Estimated by a model fitted to DFT

monoclinic HfO2, nearest-neighbor pair of an O_i interstitial and a Mn_Hf substitution by surrogate HSE06 => binding energy of the complex formed via Mn_Hf(-2) + O_i(-2) → Mn_Hf–O_i(-4) -0.55 eV